Machine-learning estimates, not calculations

Within ML-predicted HSE06, an aluminum–titanium defect pair (Al_Sc–Ti_Sc) in C-type scandium oxide (remark: shallow levels aren't counted) is found to have a (0/-) acceptor level above the valence band of 4.92 eV.

Within ML-estimated HSE06, an iron–vacancy defect pair (Fe_Al–v_N) in 2H-aluminum nitride is found to have a binding energy Eb for EF = Ev + Eg/2 (> 0 is attractive) of 1.17 eV.

Within ML-HSE06, an iodine–antimony defect pair (I_Ge–Sb_Ge) in diamond-cubic germanium [Fd-3m] is found to have a binding energy Eb for (I_Ge–Sb_Ge)^× formed from I_Ge^• + Sb_Ge^• + 2 e⁻ (> 0 is attractive) of 0.6 eV.

Within surrogate HSE06, a silver–magnesium defect pair (Ag_Ga–Mg_Ga) in hexagonal gallium nitride is found to have a binding energy Eb for neutral pair from neutral constituents (> 0 is attractive) of 0.62 eV.

Within ML-predicted HSE06, Si on C's site next to interstitial N in C [Fd-3m] is found to have a binding energy Eb for (Si_C–N_i)′ formed from Si_C^× + N_i′ (> 0 is attractive) of 0.51 eV.

Vacancy-assisted diffusion of substitutional tungsten on yttrium sites in cubic yttrium oxide (Y2O3) [Ia-3] (bixbyite, q=0) was studied in ML-estimated HSE06, where its migration barrier equals 3.41 eV.

A platinum–chlorine defect pair (Pt_C–Cl_i) in 3C-silicon carbide was studied in ML-predicted HSE06 (remark: shallow levels aren't counted), where its (3+/2+) triple donor level above the valence band equals 0.28 eV.

Be on Ca's site next to Be on Ca's site in CaF2 [Fm-3m] was studied in surrogate HSE06, where its binding energy Eb for EF = Ev + Eg/2 (> 0 is attractive) equals 0.47 eV.

Within surrogate HSE06, a phosphorus–beryllium defect pair (P_S–Be_i) in 2H-molybdenum disulfide [P63/mmc] is found to have a binding energy Eb for neutral pair from neutral constituents (> 0 is attractive) of 2.07 eV.

Within surrogate r2SCAN, bromine diffusing interstitially in cubic zinc sulfide (ZnS) [F-43m] (zinc-blende, q=+3) is found to have a migration barrier of 1.17 eV.

F on O's site next to Ga on Ge's site in alpha-quartz GeO2 [P3121] was studied in ML-predicted HSE06, where its binding energy Eb for EF = Ev + Eg/2 (> 0 is attractive) equals 1.63 eV.

Tin diffusing interstitially in cubic gallium arsenide (GaAs) [F-43m] (zinc-blende, q=+4) was studied in ML-estimated HSE06, where its migration barrier equals 1.93 eV.

Within estimated HSE06, a sulfur–hafnium defect pair (S_O–Hf_i) in monoclinic HZO (HfZrO4) [Pc] (long-range-ordered alloy) (remark: shallow levels aren't counted) is found to have a (2-/3-) triple acceptor level above the valence band of 5.54 eV.

Within ML-predicted HSE06, N on P's site next to Y on In's site in zinc-blende InP [F-43m] is found to have a binding energy Eb for neutral pair from neutral constituents (> 0 is attractive) of 0.39 eV.

Sc on Sn's site next to interstitial H in rutile SnO2 [P42/mnm] was studied in ML-estimated HSE06, where its binding energy Eb for (Sc_Sn–H_i)^× formed from Sc_Sn′ + H_i^• (> 0 is attractive) equals 0.82 eV.

Within ML-predicted HSE06, a rhenium–vacancy defect pair (Re_Be–v_O) in bromellite (beryllium oxide) (remark: shallow levels aren't counted) is found to have a (-/2-) double acceptor level above the valence band of 7.71 eV.